Estimated by a model fitted to DFT

{"formula": "ordered Hf0.5Zr0.5O2", "sg": "Pc, monoclinic", "case": "Ta-on-Hf substitution adjacent to a Be-on-Zr substitution, an ordered alloy", "xc": "ML-predicted HSE06", "remark": "shallow levels aren't counted", "(2+/3+) charge transition level above the VBM [eV]": 0.34}